Q: What does ML-rev-vdW-DF2 give for Si₄Ag₂₅Sn₆ in R3m?
A: The ΔEf is 0.1 eV atom⁻¹.

Q: What does ML-r2SCAN meta-GGA give for LaErC in C2/m?
A: The ΔEf is -0.3 eV atom⁻¹.

Task: estimate the ML-r2SCAN meta-GGA result for W₂Nb₃SiB₂ in Fmm2.
Answer: ΔEf -0.6 eV atom⁻¹

Task: estimate the ML-r²SCAN+rVV10 result for MnC₄O₅I in P1.
Answer: ΔEf -1.0 eV atom⁻¹

Q: What does ML-r2SCAN meta-GGA give for Sn₃Ni in P-3?
A: The ΔEf is 0.0 eV atom⁻¹.

Task: estimate the ML-r²SCAN+rVV10 result for Ga₃NiCa₄ in Pmm2.
Answer: ΔEf -0.4 eV atom⁻¹

Task: estimate the ML-r2SCAN meta-GGA result for PtCoMnTi in Pmmm.
Answer: ΔEf -0.6 eV atom⁻¹

Task: estimate the ML-r2SCAN meta-GGA result for Sr3Hf4B4Br6O32 in Pm.
Answer: ΔEf -1.9 eV atom⁻¹

Task: estimate the ML-rev-vdW-DF2 result for Ti₂TeSeS₂ in R-3.
Answer: ΔEf -1.2 eV atom⁻¹

Q: What does ML-r²SCAN+rVV10 give for C₁₅H₁₁F₂IOS in P-1?
A: The ΔEf is -0.1 eV atom⁻¹.

Q: What does ML-r2SCAN meta-GGA give for Y3MgN in R-3c?
A: The ΔEf is -0.8 eV atom⁻¹.

Q: What does ML-HSE06 hybrid DFT give for Rb₄SeO₄Te in Pmc2₁?
A: The ΔEf is -1.3 eV atom⁻¹.

Task: estimate the ML-r2SCAN meta-GGA result for Zr₈C₃N₂ in R-3m.
Answer: ΔEf -1.1 eV atom⁻¹

Task: estimate the ML-r2SCAN meta-GGA result for Al₃ZnCo₄ in Im-3m.
Answer: ΔEf -0.4 eV atom⁻¹

Task: estimate the ML-r2SCAN meta-GGA result for GaCuSiNi₉ in C2/m.
Answer: ΔEf -0.2 eV atom⁻¹

Task: estimate the ML-r2SCAN meta-GGA result for LaInNiO4 in P63.
Answer: ΔEf -2.2 eV atom⁻¹

Q: What does ML-r2SCAN meta-GGA give for NiRhPd2 in Cm?
A: The ΔEf is 0.1 eV atom⁻¹.

Q: What does ML-r2SCAN meta-GGA give for W₄Ru₃Fe₆Mg in P2/m?
A: The ΔEf is 0.1 eV atom⁻¹.

Q: What does ML-r²SCAN0 give for Rb₃Ba₂W₂O₁₂As in P-1?
A: The ΔEf is -2.5 eV atom⁻¹.

Task: estimate the ML-r²SCAN+rVV10 result for ThOs2P2 in I4/mmm.
Answer: ΔEf -0.9 eV atom⁻¹

Q: What does ML-r2SCAN meta-GGA give for LaS₂H₂Cl in P2₁/m?
A: The ΔEf is -1.4 eV atom⁻¹.

Task: estimate the ML-r2SCAN meta-GGA result for Zn₂AgSr in R3m.
Answer: ΔEf -0.2 eV atom⁻¹

Task: estimate the ML-HSEsol result for LaGa18B5N24 in P1.
Answer: ΔEf -0.6 eV atom⁻¹

Task: estimate the ML-r²SCAN+rVV10 result for ZnBeTe2 in Cmmm.
Answer: ΔEf -0.4 eV atom⁻¹

Task: estimate the ML-r2SCAN meta-GGA result for CoTmBaCs₂O₅ in P2.
Answer: ΔEf -2.3 eV atom⁻¹

Q: What does ML-r2SCAN meta-GGA give for AlAg₃La₃ in C2/m?
A: The ΔEf is -0.3 eV atom⁻¹.

Q: What does ML-r2SCAN meta-GGA give for Ga₄Pt₃Sr in P4/mmm?
A: The ΔEf is -0.8 eV atom⁻¹.

Q: What does ML-r2SCAN meta-GGA give for Tl2Ca12Cd4InAlSe18 in Pm?
A: The ΔEf is -1.7 eV atom⁻¹.

Task: estimate the ML-r2SCAN meta-GGA result for Ru₃Lu in Pmma.
Answer: ΔEf -0.2 eV atom⁻¹

Q: What does ML-r2SCAN meta-GGA give for GaRuCo₂C in P4/mmm?
A: The ΔEf is 0.0 eV atom⁻¹.

Q: What does ML-r2SCAN meta-GGA give for Ca13Ni5Ag4Au2 in Pm-3m?
A: The ΔEf is -0.2 eV atom⁻¹.

Task: estimate the ML-r2SCAN meta-GGA result for Zr₆SiGe₂As₄N₈ in Fd-3m.
Answer: ΔEf -1.1 eV atom⁻¹